Learned estimates of DFT results for possibly hypothetical materials:

According to ML-r2SCAN+rVV10, orthorhombic NiGe(101) on top of tetragonal TiAl(101) has a shortest film–substrate distance of 2.40 Å.
According to ML-r2SCAN+rVV10, F-43m CdTe(110) on P21/c CaTiSiO5(100) has a shortest film–substrate distance of 2.28 Å.
At the ML-r2SCAN+rVV10 level, orthorhombic InGaN₂(010) [wurtzite (10-10)] on top of monoclinic Zn₂V₂O₇(110) shows a shortest film–substrate distance of 1.94 Å.
According to ML-r2SCAN+rVV10, cubic CoSi(100) on top of rhombohedral Cs₂O(0001) has a shortest film–substrate distance of 3.50 Å.
According to ML-r2SCAN+rVV10, rhombohedral InSe(0001) on top of trigonal SrMg₂As₂(0001), fit 2 has a shortest film–substrate distance of 2.95 Å.
At the ML-r2SCAN+rVV10 level, hexagonal Zn(0001) on top of hexagonal BeO(0001)A shows a shortest film–substrate distance of 2.19 Å.
According to ML-r2SCAN+rVV10, tetragonal Cu₂CdSnS₄(001) on top of monoclinic BiSe₂(101̄), fit 2 has a shortest film–substrate distance of 2.36 Å.
At the ML-r2SCAN+rVV10 level, α-Co₂Si(101) on top of cubic GeTe(111) shows a shortest film–substrate distance of 2.33 Å.